| Crystal | Method | Remark | Electron barrier [eV] |
|---|---|---|---|
| LaCu₂(0001)/CaBr₂(110) | ML-r2SCAN+rVV10 with HSE06 band edges | this method failed a lab check | 1.84 |